Estimates for ideal, clean interfaces

At the ML-predicted r²SCAN+rVV10 level, I-42m Ag2ZnSnS4(001) on Pnma Ba3GeO(010) shows a work of separation of 1.06 J/m².

At the ML-predicted r²SCAN+rVV10 level, a Cd(0001) coating on CaTiO3(100) (remark: this method failed a lab check: a work of adhesion's change between two substrates) shows a work of separation of 0.52 J/m².